Na-Ag-Bi compound Na₂AgBi [No. 63], Mg substituting for Na; an ML model of the study of a defect (r2SCAN+rVV10, against HSE06's band edges) (remark: further charges may be stable); ΔEf of the defect at midgap under optimal growth conditions for its formation 0.55 eV
monolayer Sb2Te3 on Ca2N; ML-r2SCAN+rVV10; rigid work of separation 2.02 J m-2
amorphous Ge41Si37In22 oxide; ML-r2SCAN+rVV10 (remark: a learned potential made the glass); material density 3.85 g/cc
GaAs0.75P0.25/In0.6875Al0.3125P on In0.125Ga0.875P(001); ML-HSE06+SOC (remark: this method failed a lab check); valence band step from In₀.₆₈₇₅Al₀.₃₁₂₅P to GaAs₀.₇₅P₀.₂₅ 0.42 eV
Hg₃O(NO₃)N [No. 156]; ML-DFT-r2SCAN; predicted Eg 1.56 eV
scandium palladium arsenide (Sc₂Pd₈As) [No. 129], (112) slab; an ML model of the study of adsorption in HSE06 (starting from r2SCAN's structures); H adsorption energy (HSE06) -0.77 eV
Hf₂Zr₆Zn₃Ni₂Sn [No. 123]; ML-DFT-r2SCAN; shear modulus μ 47.0 GPa
cubic RbCl (110) grown on tetragonal Bi₂O₂Te (101); ML-r2SCAN+rVV10 (remark: this method failed a lab check); ideal work of separation 0.37 J m-2
InAs₀.₅₆₂₅P₀.₄₃₇₅/AlAs₀.₁₂₅Sb₀.₈₇₅ heterojunction, coherently strained to (001)-oriented InP; ML-HSE06+SOC (remark: this method failed a lab check); conduction band step from InAs₀.₅₆₂₅P₀.₄₃₇₅ to AlAs₀.₁₂₅Sb₀.₈₇₅ 0.86 eV
Te-In-Se glass (18 at.% In and 6 at.% Se, balance Te); ML-r2SCAN+rVV10 (remark: a learned potential made the glass); E 21.8 GPa
InAs/In0.125Ga0.875As0.4375Sb0.5625 on In0.8125Al0.1875P(001); ML-HSE06+SOC (remark: this method failed a lab check); conduction band step from InAs to In₀.₁₂₅Ga₀.₈₇₅As₀.₄₃₇₅Sb₀.₅₆₂₅ 0.66 eV
face-centered cubic Ag (110) on wurtz-stannite Cu₂MgSiS₄ (010); ML-r2SCAN+rVV10 with HSE06 band edges (remark: this method failed a lab check); n-type Schottky barrier height 1.45 eV
Y₈As₄Pd₃Pt [No. 63]; ML-DFT-r2SCAN; shear modulus μ 41.3 GPa
Pd₂B deposited on Ge (110); ML-DFT-r2SCAN; interfacial energy 0.29 J m-2
tetragonal CdSnAs₂ (100)/cubic LuNiSb (110) heterojunction; ML-r2SCAN+rVV10 with HSE06 band edges; valence band step from LuNiSb to CdSnAs₂ -0.44 eV
Sc-Cu-Ag-Ga compound ScCuAgGa [No. 216]; ML-DFT-r2SCAN; bare plasma frequency ωpl 4.92 eV